At the ML-HSE level, Ba2NpTl2O8 (space group P42/mnm) shows an estimated band gap with spin-orbit coupling of 2.41 eV.
At the ML-HSE level, zinc metatitanate (ZnTiO3) (space group R-3c) shows an estimated band gap with spin-orbit coupling of 3.98 eV.
According to ML-r²SCAN+rVV10, Sb7PtS13 (space group P4332) has an estimated band gap with spin-orbit coupling of 0.01 eV.
According to ML-r²SCAN, VNbO4 (space group Cmcm) has an estimated band gap with spin-orbit coupling of 0.57 eV.
According to ML-r²SCAN, HfVGa (space group P-6m2) has an estimated band gap with spin-orbit coupling of 0.00 eV.
At the ML-r²SCANh level, C3H5N5 (space group P21/c) shows an estimated band gap with spin-orbit coupling of 4.65 eV.
According to ML-r²SCAN+rVV10, Ra2AlSnCa5 (space group Cmc21) has an estimated band gap with spin-orbit coupling of 0.01 eV.
At the ML-HSE level, Si3(CO3)Se (space group P213) shows an estimated band gap with spin-orbit coupling of 5.00 eV.
At the ML-derived from Ansatz (HSE06) and from r²SCAN's bands fitted to HSE06's (with spin-orbit coupling) level, Mg3BeTe4 (space group P-43m) shows an estimated band gap with spin-orbit coupling of 2.85 eV.
According to ML-HSE, NaLi2BiTe3As2 (space group P-3m1) has an estimated band gap with spin-orbit coupling of 0.59 eV.
At the ML-r²SCAN+rVV10 level, Na3LaCa2Te6 (space group C2/m) shows an estimated band gap with spin-orbit coupling of 0.49 eV.
At the ML-HSE level, RbBiS2 (space group P63/mmc) shows an estimated band gap with spin-orbit coupling of 1.53 eV.